1. molybdenum monoboride (MoB) in #63, (111) surface: ML-RPBE RPBE adsorption energy of C 1.7 eV
2. P63/mmc NbSe2(0001) on Pca21 HfO2(110): ML-r2SCAN+rVV10 (remark: this method failed a lab check) interface separation energy 0.6 J/m^2
3. amorphous Ge73Y27 oxynitride with 21% N: ML-r2SCAN (remark: a learned potential made the glass) ΔE_form -2.2 eV/atom
4. SnInWOx glass (Sn:In:W = 77:17:6): ML-r2SCAN with HSE06's shift (remark: a learned potential made the glass; this method failed a lab check) predicted optical gap E_opt from Tauc extrapolation 2.6 eV
5. (10-14)-oriented KY2Pt6 surface in #164: ML-RPBE RPBE adsorption energy of O -0.1 eV
6. amorphous Hf89Al11 oxynitride with 41% N: ML-r2SCAN (remark: a learned potential made the glass) static dielectric constant 23
7. (10-1)-oriented CuSnF6 surface in #2, from the bulk band edges: ML-r2SCAN ionisation energy 8.2 eV
8. Pnma PtSi(100) on Im-3m V(100): ML-r2SCAN+rVV10 (remark: this method failed a lab check) interface separation energy 4.6 J/m^2
9. Si11H11ClO3 in #4: ML-HSE06 predicted band gap 3.5 eV
10. β-Al1.25In0.25Ga0.5O3/β-(Al0.125Ga0.875)2O3 heterojunction on β-AlIn0.5Ga0.5O3(−201): an ML model of a dielectric-dependent hybrid with spin–orbit coupling (remark: this method failed a lab check) conduction band offset of β-Al0.25Ga1.75O3 with respect to β-Al1.25In0.25Ga0.5O3 -0.6 eV
11. BiOCl monolayer/Mo(110): ML-r2SCAN+rVV10 with HSE06 band edges (remark: this method failed a lab check) n-SBH -0.4 eV
12. (100)-oriented Hg2BeO3 surface in #36: an ML model of the study of adsorption in HSE06+D4 (starting from r2SCAN's structures) oxygen adsorption energy E_ads at the HSE06-D4 level 3.6 eV
13. In6C5S in C2/m, S migration by the interstitial mechanism, path: the easiest: ML-r2SCAN on a learned potential's paths diffusion barrier 0.8 eV
14. hafnium(IV) nitride (Hf3N4) in #220, (110) surface, from the bulk band edges: ML-r2SCAN ionisation energy 3.3 eV
15. R-3m Ge4As2Te7(0001) on Fm-3m TbN(100): ML-r2SCAN+rVV10 with HSE06 band edges (remark: 4f levels left out) valence band offset of Ge4As2Te7 with respect to TbN 0.2 eV
16. cadmium carbonate (CdCO3) in #167: ML-r2SCAN r2SCAN electronic dielectric constant 3.1
17. BiScO3/BiAlO3 on Ba0.5Pb0.5TiO3(001): an ML model of a dielectric-dependent hybrid with spin–orbit coupling (remark: this method failed a lab check) valence band offset of BiScO3 with respect to BiAlO3 0.2 eV
18. MnTiO4 in P4/m, (201) surface: ML-r2SCAN+rVV10 ionisation energy 7.1 eV
19. (01-15)-oriented La2Ir7 surface in #166: ML-RPBE RPBE adsorption energy of S -2.5 eV
20. amorphous Hf70Si17Al13 oxide: ML-r2SCAN (remark: a learned potential made the glass) static dielectric constant 14
21. 3C-silver, dilute Sr solute: ML-r2SCAN dissolution energy from the elemental solute 0.2 eV
22. (11-22)-oriented RaZnO2 surface in #152: ML-r2SCAN E_surf 0.9 J/m^2
23. Y3ErO6 in #36, O self-interstitial (O_i): ML-HSE06 (remark: further charges may be stable; 4f levels left out) (0/+1) level relative to the valence band maximum 0.7 eV
24. Ag2PS3F in #15, vacancy on the Ag sublattice (VAg): ML-r2SCAN with HSE06 band edges (remark: further charges may be stable) acceptor ionization energy (-1/0) 0.4 eV
25. Mg2Cd2TeSe3 in #5, F substituting for Te (FTe), in the growth regime where the defect forms most readily: ML-r2SCAN+rVV10 with HSE06 band edges (remark: further charges may be stable) defect formation energy with E_F halfway between the VBM and CBM 1.3 eV
26. Fr2SbCl7 in #225: ML-r2SCAN+rVV10 predicted band gap 1.6 eV
27. Mg2PdCd2 in #139, Pd and Cd on each other's sites, charge: 0: ML-r2SCAN defect formation energy E_form of a closely spaced antisite pair 0.6 eV
28. C15H19CoO in #2, neutral vacancy on the O sublattice (VO), under oxygen-rich conditions: ML-r2SCAN+rVV10 E_f 3.5 eV
29. Li4Ga3Zn3O12Cl in #218: ML-r2SCAN (remark: without LO-TO splitting) highest Γ-point phonon frequency 835 cm⁻¹
30. Rb3K4Mg8Mn8(NO)F48·H2O in P1, (10-1) surface: ML-r2SCAN E_surf 0.4 J/m^2
31. Hf3Mn3Ge2Si in P-62m: ML-r2SCAN predicted band gap 0.0 eV
32. SiAlYOx glass (Si:Al:Y = 65:30:5): ML-r2SCAN (remark: a learned potential made the glass) predicted E_g (with band tails) 4.7 eV